{"compound": "(114)-oriented MoRu₂Cu surface", "space_group": "Cmcm", "method": "ML-RPBE", "Cl adsorption energy (RPBE) [eV]": -1.43}
{"compound": "(102)-oriented SrCd₃Se₄ surface", "space_group": "I-42m", "method": "an ML model of the study of adsorption in HSE06 (starting from r2SCAN's structures)", "H adsorption energy (HSE06) [eV]": 1.43}
{"compound": "(001)-oriented LuScSbTe surface", "space_group": "Pmma", "method": "ML-RPBE", "O adsorption energy (RPBE) [eV]": -1.23}
{"compound": "(103)-oriented Hf₂TiN surface", "space_group": "Immm", "method": "an ML model of the study of adsorption in HSE06 (starting from r2SCAN's structures)", "H adsorption energy (HSE06) [eV]": -1.03}
{"compound": "(21-30)-oriented Y₃Sc₃RuBi₂ surface", "space_group": "P-62m", "method": "ML-r2SCAN", "r2SCAN E_ad(CO) [eV]": -2.87}
{"compound": "(110)-oriented Ca₂V₂O₇ surface", "space_group": "C2/m", "method": "an ML model of the study of adsorption in HSE06 (starting from r2SCAN's structures)", "F adsorption energy (HSE06) [eV]": 1.66}
{"compound": "(210)-oriented LaRhGa₄ surface", "space_group": "I4/mcm", "method": "an ML model of the study of adsorption in HSE06+D4 (starting from r2SCAN's structures)", "H* adsorption energy ΔE_ads (hybrid DFT, HSE06+D4) [eV]": -0.46}
{"compound": "(100)-oriented Ti₇WN₈ surface", "space_group": "Fm-3m", "method": "an ML model of the study of adsorption in HSE06 (starting from r2SCAN's structures)", "H adsorption energy (HSE06) [eV]": -0.77}
{"compound": "(100)-oriented SrMgCdP₂ surface", "space_group": "Cm", "method": "an ML model of the study of adsorption in HSE06 (starting from r2SCAN's structures)", "O adsorption energy (HSE06) [eV]": 0.10}
{"compound": "(221)-oriented Mn₂CoNi₃As₃ surface", "space_group": "P2₁2₁2", "method": "ML-RPBE", "H adsorption energy (RPBE) [eV]": -0.56}
{"compound": "(01-12)-oriented Ba₄Lu₃U₃Ag₂O₁₂ surface", "space_group": "R-3m", "method": "ML-RPBE", "C adsorption energy (RPBE) [eV]": 3.27}
{"compound": "Th2Ti3Co2Ge7Rh3", "space_group": "Cm", "system": "(112) surface", "method": "an ML model of the study of adsorption in HSE06+D4 (starting from r2SCAN+rVV10's structures)", "CO adsorption energy (HSE06+D4) [eV]": -2.24}
{"compound": "Ti2InSnC", "space_group": "P3m1", "system": "(10-10) surface", "method": "ML-RPBE", "H adsorption energy (RPBE) [eV]": -0.15}
{"compound": "(100)-oriented KC₉Zn₃ surface", "space_group": "P2₁", "method": "ML-r2SCAN", "r2SCAN E_ad(NH₃) [eV]": -0.72}
{"compound": "(10-10)-oriented SrAg₄In₆ surface", "space_group": "P-6m2", "method": "an ML model of the study of adsorption in HSE06 (starting from r2SCAN's structures)", "C adsorption energy (HSE06) [eV]": 4.17}
{"compound": "(103)-oriented CaPd₈Zn₄ surface", "space_group": "I4/mmm", "method": "ML-RPBE", "adsorption energy of CH₃ calculated with the RPBE functional [eV]": 0.85}
{"compound": "(1-10)-oriented Ti₃Cd₂AlBC surface", "space_group": "P-1", "method": "an ML model of the study of adsorption in HSE06 (starting from r2SCAN's structures)", "H adsorption energy (HSE06) [eV]": -0.89}
{"compound": "(112)-oriented OsZr₂S₂ surface", "space_group": "I4/mmm", "method": "ML-r2SCAN", "r2SCAN-calculated hydrogen adsorption energy ΔE_H [eV]": -0.90}
{"compound": "(001)-oriented BaMn₈NbGa₂₆AlCu₅ surface", "space_group": "I4mm", "method": "ML-RPBE", "adsorption energy of OH calculated with the RPBE functional [eV]": -0.57}
{"compound": "K3PaNp2O9", "space_group": "C2", "system": "(10-2) surface", "method": "an ML model of the study of adsorption in HSE06+D4 (starting from r2SCAN's structures)", "CO adsorption energy (HSE06+D4) [eV]": -0.50}
{"compound": "(10-1)-oriented Zr₈Cu₃Ni₉Pd₁₆ surface", "space_group": "C2/m", "method": "ML-BEEF-vdW, on RPBE's structures", "ΔE_ads of S* (DFT, BEEF-vdW) [eV]": -2.42}
{"compound": "Zr8Si", "space_group": "I4/mmm", "system": "(211) surface", "method": "an ML model of the study of adsorption in HSE06 (starting from r2SCAN's structures)", "S adsorption energy (HSE06) [eV]": -3.88}
{"compound": "(010)-oriented YNbB₉C surface", "space_group": "Cmcm", "method": "ML-r2SCAN", "r2SCAN E_ad(OH) [eV]": -2.18}
{"compound": "(0001)-oriented Mo₅Al₂Se₃ surface", "space_group": "R-3m", "method": "ML-r2SCAN", "r2SCAN-calculated fluorine adsorption energy ΔE_F [eV]": 0.48}
{"compound": "Ag8AuTe6", "space_group": "R-3", "system": "(02-21) surface", "method": "an ML model of the study of adsorption in HSE06 (starting from r2SCAN's structures)", "O adsorption energy (HSE06) [eV]": 2.12}
{"compound": "(011)-oriented VMoB₂ surface", "space_group": "Pmc2₁", "method": "ML-r2SCAN", "r2SCAN-calculated hydrogen adsorption energy ΔE_H [eV]": -0.85}
{"compound": "(031)-oriented SrNb₂Se₆ surface", "space_group": "Pbam", "method": "an ML model of the study of adsorption in HSE06+D4 (starting from r2SCAN's structures)", "CO adsorption energy (HSE06+D4) [eV]": -0.65}
{"compound": "(31-1)-oriented BaCa₅O₆ surface", "space_group": "C2/m", "method": "an ML model of the study of adsorption in HSE06 (starting from r2SCAN's structures)", "F adsorption energy (HSE06) [eV]": 0.75}
{"compound": "(021)-oriented Th₄B₂O₁₁ surface", "space_group": "P2₁/c", "method": "an ML model of the study of adsorption in HSE06 (starting from r2SCAN's structures)", "E_ads of OH (HSE06) [eV]": 1.57}
{"compound": "Ta4WFe", "space_group": "P-3m1", "system": "(10-13) surface", "method": "ML-RPBE", "C adsorption energy (RPBE) [eV]": 0.58}
{"compound": "(110)-oriented Ti₄TaS₄ surface", "space_group": "I4/m", "method": "an ML model of the study of adsorption in HSE06+D4 (starting from r2SCAN+rVV10's structures)", "CO adsorption energy (HSE06+D4) [eV]": -1.48}
{"compound": "V3Cd4Ge2", "space_group": "R-3m", "system": "(0001) surface", "method": "an ML model of the study of adsorption in HSE06+D4 (starting from r2SCAN's structures)", "H* adsorption energy ΔE_ads (hybrid DFT, HSE06+D4) [eV]": 0.22}